Machine-learning estimates, not calculations

- tetragonal PdHg(110)/monoclinic Pd$_{5}$B$_{2}$(100) interface: estimated r2SCAN+rVV10 ideal work of separation 2.46 J m-2
- tetragonal FeNi(001)/cubic MgCu$_{2}$(100) interface: estimated r2SCAN+rVV10 ideal work of separation 2.99 J m-2
- cubic Rh$_{2}$P(100)/orthorhombic ZrPtGe(001) interface: estimated r2SCAN+rVV10 ideal work of separation 4.34 J m-2
- trigonal Sb$_{2}$Te(0001)/cubic BaS(100) interface: estimated r2SCAN+rVV10 (remark: this method failed a lab check: work of separation) ideal work of separation 0.33 J m-2
- cubic Co(110)/cubic LuRh$_{2}$(110) interface: estimated r2SCAN+rVV10 ideal work of separation 3.77 J m-2
- tetragonal InGaSb$_{2}$(100) [zincblende (110)]/cubic Ag$_{2}$O(100) interface: estimated r2SCAN+rVV10 ideal work of separation 1.53 J m-2
- cubic FeNi$_{3}$(111)/tetragonal Pd$_{4}$S(100) interface: estimated r2SCAN+rVV10 ideal work of separation 3.48 J m-2
- Ir(111) deposited on ζ-Fe2N-structured Mo$_{2}$C(110): estimated r2SCAN+rVV10 (remark: this method has passed no lab check, and failed one on pairs that react) ideal work of separation 4.65 J m-2
- tetragonal Sr$_{3}$Ti$_{2}$O$_{7}$(001)/cubic K$_{3}$OI(100) interface: estimated r2SCAN+rVV10 ideal work of separation 0.91 J m-2
- orthorhombic CuSe$_{2}$(010)/trigonal Ho$_{2}$O$_{2}$Se(01$\bar{1}$1) interface: estimated r2SCAN+rVV10 (remark: this method failed a lab check: work of separation) ideal work of separation 0.46 J m-2
- hexagonal HfB$_{2}$(0001)/tetragonal Mo$_{5}$Si$_{3}$(101) interface: estimated r2SCAN+rVV10 ideal work of separation 4.93 J m-2
- tetragonal FePt(100)/monoclinic Ca$_{3}$WO$_{6}$(010) interface: estimated r2SCAN+rVV10 (remark: this method failed a lab check: work of separation) ideal work of separation 1.65 J m-2
- TaN(10$\bar{1}$0) [P$\bar{6}$m2]/hexagonal AgAlO$_{2}$(10$\bar{1}$0) interface: estimated r2SCAN+rVV10 (remark: this method failed a lab check: work of separation) ideal work of separation 1.15 J m-2
- P63/mmc WB2(0001) on F-43m GaAs(111)B: estimated r2SCAN+rVV10 (remark: this method failed a lab check: work of separation) ideal work of separation 3.51 J m-2
- P-3m1 TiSe2(0001) on P63/mmc WS2(0001): estimated r2SCAN+rVV10 (remark: this method failed a lab check: work of separation) ideal work of separation 0.3 J m-2
- orthorhombic Mo$_{2}$C(010)/rhombohedral RhF$_{3}$(01$\bar{1}$2) interface: estimated r2SCAN+rVV10 (remark: this method failed a lab check: work of separation) ideal work of separation 3.03 J m-2
- cubic Ir(110)/hexagonal La$_{10}$Si$_{8}$O$_{3}$(10$\bar{1}$0) interface: estimated r2SCAN+rVV10 ideal work of separation 4.08 J m-2
- cubic MgSe$_{2}$(110)/tetragonal Si$_{3}$Ge(112) [diamond structure (110)] interface: estimated r2SCAN+rVV10 ideal work of separation 1.4 J m-2
- tetragonal NbAs(001)/monoclinic HfZrO$_{4}$(001) [ferroelectric hafnia (100)] interface: estimated r2SCAN+rVV10 (remark: this method failed a lab check: work of separation) ideal work of separation 2.46 J m-2
- P42/mnm Ti2N(110) on Pnnm InS(101): estimated r2SCAN+rVV10 (remark: this method failed a lab check: work of separation) ideal work of separation 3.33 J m-2
- tetragonal V$_{3}$B$_{2}$(100)/trigonal Ag$_{2}$F(01$\bar{1}$1) interface: estimated r2SCAN+rVV10 ideal work of separation 2.98 J m-2
- orthorhombic CaZrO$_{3}$(010)/orthorhombic SiSe$_{2}$(110) interface: estimated r2SCAN+rVV10 ideal work of separation 0.41 J m-2
- cubic ZrB$_{12}$(110)/hexagonal MgTe(11$\bar{2}$0) interface: estimated r2SCAN+rVV10 (remark: this method failed a lab check: work of separation) ideal work of separation 1.24 J m-2
- hexagonal AlB$_{2}$(0001)/cubic Na$_{2}$Se(110) interface: estimated r2SCAN+rVV10 (remark: this method failed a lab check: work of separation) ideal work of separation 0.71 J m-2
- trigonal TiTe$_{2}$(0001)/rhombohedral GaF$_{3}$(0001) interface: estimated r2SCAN+rVV10 (remark: this method failed a lab check: work of separation) ideal work of separation 0.19 J m-2
- tetragonal MoO$_{2}$(001)/orthorhombic CuTe(001) interface: estimated r2SCAN+rVV10 ideal work of separation 0.74 J m-2
- Pm-3m Ca3BiN(100) on F-43m BAs(110): estimated r2SCAN+rVV10 ideal work of separation 1.64 J m-2
- cubic Li$_{2}$Se(110)/tetragonal AgLaOS(102) interface: estimated r2SCAN+rVV10 ideal work of separation 0.76 J m-2
- cubic LaRh$_{2}$(100)/hexagonal Ru$_{7}$B$_{3}$(0001) interface: estimated r2SCAN+rVV10 ideal work of separation 3.67 J m-2
- cubic Ag(111)/trigonal Mg$_{4}$Ta$_{2}$O$_{9}$(0001) interface: estimated r2SCAN+rVV10 (remark: this method failed a lab check: work of separation) ideal work of separation 0.8 J m-2
- cubic Yb(111)/hexagonal Na$_{3}$P(0001) interface: estimated r2SCAN+rVV10 (remark: this method failed a lab check: work of separation) ideal work of separation 0.83 J m-2
- orthorhombic HfSi(210)/cubic RuSi(110) interface: estimated r2SCAN+rVV10 (remark: this method failed a lab check: work of separation) ideal work of separation 2.98 J m-2